Note: every value here is a machine-learned estimate of the named method's result; none was calculated or measured. Some random noise has been added.

Entry for interstitial Mn next to interstitial Ti in zinc-blende ZnSe (F-43m): estimated DFT-HSE06 binding energy (positive if they attract) (between neutral defects) = 2.7 eV.
System: a complex of a Co interstitial defect and Pt substituting for Ge in zinc-blende SiGe (F-43m, ordered alloy structure); functional: estimated DFT-HSE06; binding energy (positive if they attract) (between neutral defects): 1.7 eV.
Modelling substitutional aluminum complexed with substitutional gallium in Si (silicon) with estimated DFT-HSE06, one finds that the association energy (isolated defects minus complex) for neutral pair from neutral constituents is 0.5 eV.
The predicted segregation energy for Te on a host lattice site sitting between the Nb3Pt (relaxed from COD 1538015) film and the Si (001) surface (remark: an idealized interface), using estimated DFT-r2SCAN, is about -1.88 eV.
The table lists the estimated DFT-r2SCAN bulk-to-interface transfer energy (dopant energy at the best interface site minus that in the semiconductor) for Ga at a site normally held by Ge at the interface that Ge (111) forms with V3Rh (remark: an idealized interface) as -0.3 eV.
For a system consisting of the Ni–Ag complex (Ni_i–Ag_i) in 2H-tungsten diselenide, the estimated DFT-HSE06 Eb (neutral defects, positive = bound) is 0.7 eV.
The table lists the estimated DFT-HSE06 full dissociation energy (cost of separating the cluster into a vacancy and individual dopants, all neutral) for the dopant-decorated vacancy Sn2SeV in Si-I as 4.6 eV.
For the Au_i defect added to the dopant-decorated vacancy C3V in Ge, estimated DFT-HSE06 gives the capture energy (drop in energy on adding one neutral interstitial to the neutral cluster) as 4.4 eV.
[estimated DFT-HSE06] The interstitial detachment energy (cost of moving the added interstitial far from the cluster, all species neutral) for diamond cubic Si containing Cu at an interstitial site attached to a dopant-vacancy complex of composition Be2V is 2.7 eV.
For the bulk-to-interface segregation energy for an interstitial Ag atom at the junction of Al (fcc) and Si (111) (remark: an idealized interface), the estimated DFT-r2SCAN value is -2.7 eV.
Here the dopant segregation energy (positive if the dopant prefers the semiconductor interior to every interface site) for the O interstitial at the junction of Ca5Ge3 and SiGe (001) (remark: an idealized interface) is given by estimated DFT-r2SCAN as -2.12 eV.
The table lists the estimated DFT-HSE06 association energy (neutral defects, isolated defects minus complex) for vanadium on Si's site next to interstitial vanadium in diamond cubic Si (Fd-3m) as 2.17 eV.
The estimated DFT-HSE06 result for the pairing energy for neutral pair from neutral constituents (> 0 is attractive) of a complex of a selenium-for-oxygen substitution and a platinum-for-nitrogen substitution (SeO–PtN) in sinoite (Si₂N₂O) is 0.2 eV.
The defect-pair binding energy for the Co adatom paired with the Na adatom at nearest-neighbour distance in 1L WS2 (remark: all defects neutral), according to estimated DFT-HSE06, is 1.11 eV.
For an extra Ti atom between lattice sites held at a vacancy decorated with two B on adjacent substitutional sites in diamond cubic Si (Fd-3m), the trap binding energy (last interstitial only, all species neutral, positive if trapped) at the estimated DFT-HSE06 level of theory is about 3.8 eV.
With exchange and correlation described by estimated DFT-HSE06, the binding energy of the complex (isolated defects minus complex) for neutral defects for the complex formed by H incorporated on the O sublattice and Ag incorporated on the Sn sublattice (HO–AgSn) in cassiterite (SnO$_{2}$) is 1.79 eV.
